Task: estimate the ML-r2SCAN+rVV10 result for Cu1 O4 P1 [C2/m].
Answer: mass per unit volume 3.91 g/cm3

Task: estimate the ML-DFT (r2SCAN) result for Au6InSb [I4/mmm].
Answer: mass per unit volume 15.0 g/cm3